Machine-learning estimates, not calculations

Formula, Theory, Remark, Ideal work of separation [J/m^2]
fcc silver(111) on tetragonal pentatantalum trisilicide (101), estimated r²SCAN+rVV10, -, 2.59
P6/mmm NbAu2(10-10) on Pnma Pd3B(110), estimated r²SCAN+rVV10, -, 4.24
P63/mmc Er(0001) on Pmc21 InGaN2(010) [wurtzite (10-10)], estimated r²SCAN+rVV10, this method failed a lab check: work of separation, 3.39
hexagonal Sc5Si3(10-10) on fcc gold(111), estimated r²SCAN+rVV10, -, 3.48
hexagonal rhenium(0001) on zinc-blende zinc telluride (111)B, estimated r²SCAN+rVV10, this method failed a lab check: work of separation, 2.16
hexagonal SrPd5(0001) on hexagonal hafnium(0001), estimated r²SCAN+rVV10, -, 5.29
R-3c ScBO3(10-14) on P3221 SiO2(10-10), estimated r²SCAN+rVV10, -, 2.71
P63mc BeO(11-20) on P-3m1 CaMg2Bi2(10-11), estimated r²SCAN+rVV10, -, 0.39